Q: What does ML-DFT (r2SCAN) give for the a-SiO2–CuHf interface (remark: a learned potential made the glass; this method failed a lab check)?
A: The effective gate work function φ_m,eff is 3.9 eV.

Task: estimate the ML-r2SCAN+rVV10 result for glassy Al0.52Ti0.4Zr0.08O1.74 (remark: a learned potential made the glass).
Answer: energy of formation -3.3 eV/atom

Task: estimate the ML-DFT (r2SCAN) result for hexagonal KNb12Te4C8Se4(0001) surface [P63/mmc, hexagonal].
Answer: work function Φ 2.3 eV

Q: What does ML-r2SCAN+rVV10 give for glassy Al0.82Hf0.11Sr0.07O1.52 (remark: a learned potential made the glass)?
A: The energy of formation is -3.3 eV/atom.

Task: estimate the ML-DFT (r2SCAN) result for the (2-1-11) facet of trigonal Ca24CeHf5O36 (calcium cerium hafnium oxide) [P-3, trigonal].
Answer: E_surf 1.1 J m⁻²

Q: What does ML-r2SCAN+rVV10 give for monoclinic C6H6BClO2 [P21/c, monoclinic]?
A: The hole effective mass m_h* is 6 m0.

Task: estimate the ML-DFT (r2SCAN) result for glassy Ga0.49Ca0.27Zr0.12Sn0.12O1.48 (remark: a learned potential made the glass).
Answer: ε_s 14

Q: What does ML-r2SCAN+rVV10 give for I-42d MgGeP2(001) on P41212 MgAs4(100), fit 2 (remark: this method failed a lab check)?
A: The W_sep is 1.1 J m⁻².

Task: estimate the ML-r2SCAN+U result for TlTaF6 [Fm-3m].
Answer: average electron effective mass 7 m0

Q: What does ML-G0W0 with spin-orbit coupling give for triclinic Tc6Te3MoSe9I15 [P-1, triclinic]?
A: The estimated band-gap energy is 1.5 eV.

Q: What does ML-r2SCAN with hybrid band edges give for the a-ErTmO3/Si interface (remark: a learned potential made the glass; this method failed a lab check; 4f levels left out)?
A: The conduction-band offset ΔE_c (ErTmO3 minus Si) is 1.6 eV.

Task: estimate the ML-DFT (r2SCAN) result for Mg8PtCu2 [C2/m].
Answer: estimated band-gap energy 0.0 eV

Q: What does ML-r2SCAN+rVV10 with HSE06 band edges give for a P-on-Na antisite defect (P_Na) in orthorhombic Na2HPO3·5H2O [Pmn21, orthorhombic] (optimal growth conditions for forming the defect) (remark: further charges may be stable)?
A: The defect formation energy with E_F halfway between the VBM and CBM is 3.4 eV.

Task: estimate the ML-DFT (r2SCAN) result for DyCu2Ge2 [I4/mmm].
Answer: shear modulus 62 GPa

Task: estimate the ML-r2SCAN+rVV10 result for I4/mmm ZrH2(101) on P21/c NdSe2(100) (remark: this method failed a lab check).
Answer: W_sep 1.0 J m⁻²

Task: estimate the ML-DFT (PBEsol) result for cubic HMn3(2 1 1) surface [Pm-3m, cubic].
Answer: work function Φ 4.4 eV

Q: What does ML-r2SCAN+rVV10 with HSE06 band edges give for a film of orthorhombic Ag2SiO3(010) on monoclinic ScNbO4(010)?
A: The valence-band edge of Ag2SiO3 above that of ScNbO4 is 1.3 eV.

Q: What does ML-r2SCAN+rVV10 give for monoclinic In2(BF4)F [Cm, monoclinic]?
A: The average electron effective mass is 0.6 m0.

Task: estimate the ML-HSE06 + spin-orbit coupling result for an In0.25Al0.6875Ga0.0625As0.75P0.25/Ga0.25Al0.75As heterostructure (substrate: Ge(110)) (remark: this method failed a lab check).
Answer: conduction-band edge of Al0.75Ga0.25As above that of In0.25Al0.6875Ga0.0625As0.75P0.25 0.1 eV

Task: estimate the ML-r2SCAN+rVV10 result for cubic ScPt(110)/chalcopyrite AgGaTe2(110) (remark: this method failed a lab check).
Answer: W_sep 1.5 J m⁻²

Q: What does ML-hybrid DFT (HSE06) give for a C-for-Si substitution (C_Si) in orthorhombic SrCaSi (strontium calcium silicide) [Pnma, orthorhombic] (remark: further charges may be stable)?
A: The (−/0) thermodynamic transition level above the valence band edge is 0.8 eV.

Q: What does ML-HSE06 with spin-orbit coupling where it matters, averaged at 300 K, over all directions give for monoclinic ZnBeSe2 (zinc beryllium selenide) [Cm, monoclinic]?
A: The avg. m_h* at the HSE06 level is 0.6 m0.

Task: estimate the ML-r2SCAN+rVV10 with HSE06 band edges result for a CuPd(110)/LiCl(110) stack.
Answer: E_c − E_F at the interface 4.1 eV

Q: What does ML-r2SCAN+rVV10 give for monoclinic Ba4Bi2S (barium bismuth sulfide) [C2/c, monoclinic] (remark: without LO-TO splitting)?
A: The highest-frequency Γ mode without LO–TO splitting is 223 1/cm.